Estimates for ideal, clean interfaces

Crystal  Method  Remark  W_sep [J m-2]
P63/mmc Dy(0001) on Fm-3m Li2Se(111)  estimated r2SCAN+rVV10  this method failed a lab check: work of separation  0.8
PtTe2 (0001) [P-3m1]/K3Sb (0001) [P63/mmc] stack  estimated r2SCAN+rVV10  this method failed a lab check: work of separation  0.45
Ni2In3 (10-10) [P-3m1]/PbS (111) [Fm-3m] stack  estimated r2SCAN+rVV10  this method failed a lab check: work of separation  1
TaB2 (10-12) [P6/mmm]/Sm (0001) [P63/mmc] stack  estimated r2SCAN+rVV10  -  3.44